* Fm-3m K2O(110) on Fd-3m Si(110), fit 2: ML-r2SCAN+rVV10 with HSE06 band edges barrier height for holes going from K2O to Si -2.0 eV
* R-3 ZnPtF6(01-12) on P-421m BaSe3(101): ML-r2SCAN+rVV10 with HSE06 band edges barrier height for holes going from ZnPtF6 to BaSe3 -3.1 eV
* Pb3O4(110) (Pbam) on top of Bi2MgO6(100) (P42/mnm): ML-r2SCAN+rVV10 with HSE06 band edges barrier height for holes going from Pb3O4 to Bi2MgO6 1.1 eV
* CdS(111)A (F-43m) on top of SnF3(100) (Fm-3m): ML-r2SCAN+rVV10 with HSE06 band edges barrier height for holes going from CdS to SnF3 1.1 eV